# Properties predicted by machine learning for materials that may not exist

With ML-r2SCAN, we obtain for amorphous Si58Ti42 oxynitride with 21% N (remark: a learned potential made the glass) a formation energy of -2.49 eV/atom.